## Mn₃Cr(VO₄)₆ (space group #146)
ML-r2SCAN+U results
Poisson ratio: 0.204